Q: What does an ML model of a dielectric-dependent hybrid with spin–orbit coupling give for the β-(AlₓGa₁₋ₓ)₂O₃ (x = 0.75)/β-AlGaO₃ interface on β-Al₀.₂₅Ga₁.₇₅O₃(001) (remark: this method failed a lab check)?
A: The electron barrier from the first layer into the second is -0.39 eV.

Q: What does ML-DFT (r2SCAN) give for Mg in contact with CdS(10-10)?
A: The interface energy is -1.60 J/m².